Output of a DFT surrogate for known or invented materials (not first-principles results)

At the ML-r²SCAN level, Y4Nb4Rh (Fmmm) shows a density of states at the Fermi level of 1.0 per eV per atom. According to ML-r²SCAN, tetragonal Cu36Si3GeAu8 (P4/mmm) has a density of states at the Fermi level of 0.29 per eV per atom. According to ML-r²SCAN+rVV10, Ca2Fe3Bi4 (Fmmm) has a density of states at the Fermi level of 0.40 per eV per atom. According to ML-r²SCAN, Mg6Mo2Zn (Immm) has a density of states at the Fermi level of 0.49 per eV per atom. At the ML-r²SCAN+rVV10 level, monoclinic PtBa6As2N (P21/c) shows a density of states at the Fermi level of 0.19 per eV per atom. At the ML-r²SCAN level, Hf3TiAs4 (P3m1) shows a density of states at the Fermi level of 0.33 per eV per atom. According to ML-r²SCAN, La9In2Bi (P4/mmm) has a density of states at the Fermi level of 1.2 per eV per atom. At the ML-r²SCAN level, Sc5InGa4 (P4/mmm) shows a density of states at the Fermi level of 0.42 per eV per atom. At the ML-r²SCAN level, cubic InPtPdSc (F-43m) shows a density of states at the Fermi level of 0.44 per eV per atom. At the ML-r²SCAN level, Ca2Ti3BRhN5 (P4/nmm) shows a density of states at the Fermi level of 0.24 per eV per atom. According to ML-r²SCAN, monoclinic ZrSc2Ge5Te (Pm) has a density of states at the Fermi level of 0.29 per eV per atom. According to ML-r²SCAN, CaCu2In3 (Pmc21) has a density of states at the Fermi level of 0.29 per eV per atom. According to ML-r²SCAN, trigonal NbZr5La2N6 (P3m1) has a density of states at the Fermi level of 0.38 per eV per atom. At the ML-r²SCAN level, triclinic Al8Zr12N5O25 (P-1) shows a density of states at the Fermi level of 0.08 per eV per atom. According to ML-r²SCAN, orthorhombic AuRh2Sn (Pmmn) has a density of states at the Fermi level of 0.51 per eV per atom. At the ML-r²SCAN level, orthorhombic Pt3Pd2Ag (Cmmm) shows a density of states at the Fermi level of 1.2 per eV per atom. According to ML-r²SCAN, orthorhombic GaAl5Ag6 (Cmmm) has a density of states at the Fermi level of 0.29 per eV per atom. According to ML-r²SCAN, cubic Fe2Mn4C (Fd-3m) has a density of states at the Fermi level of 0.56 per eV per atom. At the ML-r²SCAN level, triclinic CrFe4W7 (P1) shows a density of states at the Fermi level of 0.59 per eV per atom. According to ML-r²SCAN, hexagonal Cu3Au2Fe (P6/mmm) has a density of states at the Fermi level of 0.42 per eV per atom. According to ML-r²SCAN, orthorhombic CuBa4O (Pmn21) has a density of states at the Fermi level of 0.64 per eV per atom. According to ML-r²SCAN, rhombohedral Na2Tm6Sn5Sb3Pd12 (R3m) has a density of states at the Fermi level of 0.35 per eV per atom. At the ML-r²SCAN level, orthorhombic NiYbSi2 (Cmcm) shows a density of states at the Fermi level of 0.66 per eV per atom. According to ML-r²SCAN, tetragonal AuCuHf (I4mm) has a density of states at the Fermi level of 0.34 per eV per atom. According to ML-r²SCAN, LaZn2Au3 (P6/mmm) has a density of states at the Fermi level of 0.50 per eV per atom. At the ML-r²SCAN level, TiMn7Ni8Sb8 (F-43m) shows a density of states at the Fermi level of 0.27 per eV per atom. According to ML-r²SCAN, TiPtRhAl (I-4m2) has a density of states at the Fermi level of 0.21 per eV per atom. According to ML-r²SCAN, Ba3Cd4Ge4 (Immm) has a density of states at the Fermi level of 0.14 per eV per atom. According to ML-r²SCAN, orthorhombic LaGeCu (Imma) has a density of states at the Fermi level of 0.31 per eV per atom. At the ML-r²SCAN level, Pd9HgBi2 (P4/mmm) shows a density of states at the Fermi level of 0.25 per eV per atom. At the ML-r²SCAN level, rhombohedral Cu15Ho9YGe14 (R3m) shows a density of states at the Fermi level of 0.20 per eV per atom. According to ML-r²SCAN, tetragonal Rh3RuSn4 (I4/mmm) has a density of states at the Fermi level of 0.43 per eV per atom.